# A fitted model's guesses for real and hypothetical materials (not calculations)

| compound | space group | system | theory | remark | result |
|---|---|---|---|---|---|
| amorphous Al27Ag25Te48 | - | - | ML-r²SCAN+rVV10 | a learned potential made the glass | formation energy -0.33 eV/atom |
| ScHSeS | R3m | - | ML-r²SCAN+rVV10 | - | hole mass 0.65 m_e |
| Mg8Hg3PtS12 | P1, No. 1 | platinum-site vacancy (VPt) | ML-HSE06 hybrid DFT | further charges may be stable | transition level above valence band (0/-1) 0.96 eV |
| BaGe on SiGe(001) | - | - | ML-r²SCAN with HSE06 band edges | this method failed a lab check | electron barrier 0.59 eV |